Estimates for ideal, clean interfaces

{"formula": "trigonal Zr5Te6(10-11) on a zinc-blende ZnTe(100) substrate", "xc": "surrogate r2SCAN+rVV10", "remark": "this method failed a lab check: work of separation", "work of separation [J/m²]": 0.45}
{"formula": "F-43m InP(110) on R3m CsGeI3(11-20)", "xc": "surrogate r2SCAN+rVV10", "work of separation [J/m²]": 0.33}
{"formula": "Al(111) in contact with LiNbO3(11−20) (lithium niobate structure)", "xc": "surrogate r2SCAN+rVV10", "remark": "this method failed a lab check: a work of adhesion's change between two substrates", "work of separation [J/m²]": 1.29}
{"formula": "wurtz-stannite Cu2MgSiS4(010) on a wurtz-stannite Cu2ZnSiS4(010) substrate", "xc": "surrogate r2SCAN+rVV10", "work of separation [J/m²]": 0.85}
{"formula": "orthorhombic ScGe(111) on a cubic CdF2(111) substrate", "xc": "surrogate r2SCAN+rVV10", "remark": "this method failed a lab check: work of separation", "work of separation [J/m²]": 1.47}
{"formula": "Al(001) on NiSi2(111) (fluorite structure)", "xc": "surrogate r2SCAN+rVV10", "remark": "this method has passed no lab check, and failed one on pairs that react", "work of separation [J/m²]": 1.95}
{"formula": "tetragonal TaMoN(001) on a rhombohedral KSmS2(10-11) substrate", "xc": "surrogate r2SCAN+rVV10", "remark": "this method failed a lab check: work of separation", "work of separation [J/m²]": 0.58}
{"formula": "Fdd2 Y3Ge5(011) on Fm-3m PaN(100)", "xc": "surrogate r2SCAN+rVV10", "work of separation [J/m²]": 1.83}
{"formula": "orthorhombic ScGe2(010) on an anti-ThCr2Si2-type La2BiO2(103) substrate", "xc": "surrogate r2SCAN+rVV10", "work of separation [J/m²]": 1.43}
{"formula": "D022 NbGa3(101) on a bcc Li(100) substrate", "xc": "surrogate r2SCAN+rVV10", "work of separation [J/m²]": 2.31}
{"formula": "α-Ti3AlC2(0001) on a cubic Cu3Au(111) substrate", "xc": "surrogate r2SCAN+rVV10", "work of separation [J/m²]": 4.05}
{"formula": "Pb(111) in contact with ReB2(11−20) (rhenium diboride structure)", "xc": "surrogate r2SCAN+rVV10", "remark": "this method has passed no lab check, and failed one on pairs that react", "work of separation [J/m²]": 2.14}
{"formula": "Pnma NiSi(111) on Pnma Ca2Ge(011)", "xc": "surrogate r2SCAN+rVV10", "remark": "this method failed a lab check: work of separation", "work of separation [J/m²]": 2.06}
{"formula": "cubic YSb(100) on a cubic ZrO2(111) substrate", "xc": "surrogate r2SCAN+rVV10", "remark": "this method failed a lab check: work of separation", "work of separation [J/m²]": 0.87}
{"formula": "F-43m GaSb(110) on R-3m B6P(0001)", "xc": "surrogate r2SCAN+rVV10", "work of separation [J/m²]": 1.89}
{"formula": "rhombohedral Bi(01-12) on a tetragonal Ta2B(101) substrate", "xc": "surrogate r2SCAN+rVV10", "work of separation [J/m²]": 2.5}
{"formula": "Pm-3m LuMg(111) on I4/mmm Ca4As2O(101)", "xc": "surrogate r2SCAN+rVV10", "remark": "this method failed a lab check: work of separation", "work of separation [J/m²]": 1.47}
{"formula": "W(110) in contact with Sb2O3(100) (valentinite structure)", "xc": "surrogate r2SCAN+rVV10", "remark": "this method failed a lab check: a work of adhesion's change between two substrates", "work of separation [J/m²]": 0.88}
{"formula": "P63/mmc Lu(10-11) on Cmcm Zr3AlN(001)", "xc": "surrogate r2SCAN+rVV10", "work of separation [J/m²]": 2.88}
{"formula": "hexagonal Zr(10-11) on a rhombohedral MgB9N(10-11) substrate", "xc": "surrogate r2SCAN+rVV10", "remark": "this method failed a lab check: work of separation", "work of separation [J/m²]": 4.46}
{"formula": "orthorhombic PdSi(011) on a pyroxene-type BiGaO3(001) substrate", "xc": "surrogate r2SCAN+rVV10", "remark": "this method failed a lab check: work of separation", "work of separation [J/m²]": 1.49}
{"formula": "rock-salt HgPo(100) on a MAX-phase Ti2AlN(0001) substrate", "xc": "surrogate r2SCAN+rVV10", "work of separation [J/m²]": 3.09}
{"formula": "hexagonal Zr(0001) on an orthorhombic Ir2Si(100) substrate", "xc": "surrogate r2SCAN+rVV10", "work of separation [J/m²]": 5.81}
{"formula": "Fm-3m Co2MnAl(111) on F-43m GaP(110)", "xc": "surrogate r2SCAN+rVV10", "remark": "this method failed a lab check: work of separation", "work of separation [J/m²]": 2.89}
{"formula": "bcc V(110) on a monoclinic TaSb2(20-1) substrate", "xc": "surrogate r2SCAN+rVV10", "work of separation [J/m²]": 3.06}
{"formula": "orthorhombic Bi2GeO5(100) on an orthorhombic CaZrO3(100) substrate", "xc": "surrogate r2SCAN+rVV10", "work of separation [J/m²]": 2.03}
{"formula": "orthorhombic SrCaSn(100) on a cubic BaTe(100) substrate", "xc": "surrogate r2SCAN+rVV10", "work of separation [J/m²]": 0.76}
{"formula": "rutile RuO2(100) on a monoclinic HfSe3(001) substrate", "xc": "surrogate r2SCAN+rVV10", "remark": "this method failed a lab check: work of separation", "work of separation [J/m²]": 0.32}
{"formula": "hexagonal Tc(10-11) on a hexagonal TaSi2(0001) substrate", "xc": "surrogate r2SCAN+rVV10", "work of separation [J/m²]": 5.35}
{"formula": "tetragonal V3B2(110) on a TaN(10-10) [P-62m] substrate", "xc": "surrogate r2SCAN+rVV10", "work of separation [J/m²]": 5.1}
{"formula": "β′-NbRu(111) on a hexagonal YCu5(10-10) substrate", "xc": "surrogate r2SCAN+rVV10", "work of separation [J/m²]": 3.54}
{"formula": "pyrochlore Bi2Ir2O7(111) on a cubic SrF2(111) substrate", "xc": "surrogate r2SCAN+rVV10", "remark": "this method failed a lab check: work of separation", "work of separation [J/m²]": 0.75}